RuAl(110) on top of AlF3(10−10) (rhombohedral trifluoride type) was studied in ML-r2SCAN+rVV10 with HSE06 band edges, where its n-SBH equals 2.6 eV.
Pt3Sn(111) on top of MgWO4(−111) (wolframite type) was studied in ML-r2SCAN+rVV10 with HSE06 band edges, where its n-SBH equals 1.1 eV.
Rh(001) on top of KTaO3(110) (cubic perovskite type) was studied in ML-r2SCAN+rVV10 with HSE06 band edges, where its n-SBH equals 0.1 eV.
Cu(111) on top of MgO(001) (rock salt type) was studied in ML-r2SCAN+rVV10 with HSE06 band edges, where its n-SBH equals 3.7 eV.
Within ML-r2SCAN+rVV10 with HSE06 band edges, Al3Sc(111) on TiO2(001) (anatase structure) is found to have an n-SBH of 0.0 eV.
Ir(111) on top of SiC(11−20) (4H structure) was studied in ML-r2SCAN+rVV10 with HSE06 band edges, where its n-SBH equals 1.8 eV.
Fe(110) on top of KMgF3(110) (cubic perovskite type) was studied in ML-r2SCAN+rVV10 with HSE06 band edges, where its n-SBH equals 3.2 eV.
Fe(110) on top of In2O3(110) (bixbyite structure) was studied in ML-r2SCAN+rVV10 with HSE06 band edges, where its n-SBH equals -0.5 eV.
Within ML-r2SCAN+rVV10 with HSE06 band edges, Pb(111) on NaF(110) (rock salt structure) is found to have an n-SBH of 3.5 eV.
Within ML-r2SCAN+rVV10 with HSE06 band edges, Ga(010) on top of GeO2(100) (rutile structure) is found to have an n-SBH of -0.1 eV.
Au(111) on top of Mg-terminated KMgF3(001) (cubic perovskite type) was studied in ML-r2SCAN+rVV10 with HSE06 band edges, where its n-SBH equals 5.5 eV.
Ni(001) on LaScO3(100) (orthorhombic perovskite structure) was studied in ML-r2SCAN+rVV10 with HSE06 band edges, where its n-SBH equals 2.3 eV.
Within ML-r2SCAN+rVV10 with HSE06 band edges, Na(110) on BN(0001) (layered boron nitride structure) is found to have an n-SBH of 1.5 eV.
Fe(110) on top of Zr-terminated SrZrO3(101) (orthorhombic perovskite type) was studied in ML-r2SCAN+rVV10 with HSE06 band edges, where its n-SBH equals 1.8 eV.
Ag(001) on top of K-terminated KMgF3(001) (cubic perovskite type) was studied in ML-r2SCAN+rVV10 with HSE06 band edges, where its n-SBH equals 5.3 eV.
Ga(010) on top of KCl(110) (rock salt type) was studied in ML-r2SCAN+rVV10 with HSE06 band edges, where its n-SBH equals 2.8 eV.
Within ML-r2SCAN+rVV10 with HSE06 band edges, CoAl(110) on Ga2O3(100) (β-gallia structure) is found to have an n-SBH of 0.3 eV.
Within ML-r2SCAN+rVV10 with HSE06 band edges, Na(110) on C(111) (diamond structure) is found to have an n-SBH of 3.5 eV.
Ga(010) on top of Sc2O3(110) (bixbyite type) was studied in ML-r2SCAN+rVV10 with HSE06 band edges, where its n-SBH equals 2.1 eV.
Within ML-r2SCAN+rVV10 with HSE06 band edges, RuAl(110) on top of K-terminated KMgF3(001) (cubic perovskite type) is found to have an n-SBH of 4.9 eV.
Within ML-r2SCAN+rVV10 with HSE06 band edges, Ba(110) on top of B2O3(01−11) (trigonal boria type) is found to have an n-SBH of 1.7 eV.
CuPd(110) on top of BN(0001) (layered boron nitride structure) was studied in ML-r2SCAN+rVV10 with HSE06 band edges, where its n-SBH equals 3.3 eV.
La(001) on top of Sr-terminated SrZrO3(010) (orthorhombic perovskite type) was studied in ML-r2SCAN+rVV10 with HSE06 band edges, where its n-SBH equals 0.6 eV.
V(110) on BaO(110) (rock salt structure) was studied in ML-r2SCAN+rVV10 with HSE06 band edges, where its n-SBH equals -0.2 eV.
Within ML-r2SCAN+rVV10 with HSE06 band edges, Ir(001) on top of ZnTiO3(0001) (ilmenite type) is found to have an n-SBH of 2.3 eV.
Within ML-r2SCAN+rVV10 with HSE06 band edges, W(110) on top of La2O3(0001) (A-type sesquioxide type) is found to have an n-SBH of 1.4 eV.
Within ML-r2SCAN+rVV10 with HSE06 band edges, Ag(001) on top of PbWO4(001) (scheelite type) is found to have an n-SBH of 1.1 eV.
Within ML-r2SCAN+rVV10 with HSE06 band edges, W(110) on top of Bi2O3(010) (bismite type) is found to have an n-SBH of 1.0 eV.
CuZn(110) on top of PbF2(110) (fluorite type) was studied in ML-r2SCAN+rVV10 with HSE06 band edges, where its n-SBH equals 2.3 eV.
Within ML-r2SCAN+rVV10 with HSE06 band edges, Ta(110) on LaGaO3(120) (orthorhombic perovskite structure) is found to have an n-SBH of 1.7 eV.
Cu3Au(111) on top of In2O3(11−20) (corundum structure) was studied in ML-r2SCAN+rVV10 with HSE06 band edges, where its n-SBH equals -0.3 eV.
Within ML-r2SCAN+rVV10 with HSE06 band edges, Ni(111) on top of SnO2(100) (rutile type) is found to have an n-SBH of -0.1 eV.